ML estimates for real and hypothetical materials (not first-principles results)

compound	symmetry	theory	result
AgReO4 (silver perrhenate)	R3	ML-PBE0	optical dielectric constant 3.0
LiZnInAsP	Pmm2	ML-r2SCAN meta-GGA	electronic contribution to the dielectric constant from r2SCAN 11
Mn5V2As2O16	Cmmm	ML-HSE06 hybrid DFT	optical dielectric constant 5.5
Ca6Sn2As4Br2O17	C2/m	ML-r2SCAN meta-GGA	electronic contribution to the dielectric constant from r2SCAN 3.5
K6Te2SeO12	P4122	ML-r2SCAN meta-GGA	optical dielectric constant 2.8
Na2MgSiS4	I-4	ML-HSE06 hybrid DFT	optical dielectric constant 3.6
HgZr2O5	Cmcm	ML-HSE06 hybrid DFT	optical dielectric constant 4.0
Ba5Se4ZrO15	R3m	ML-r2SCAN meta-GGA	optical dielectric constant 3.7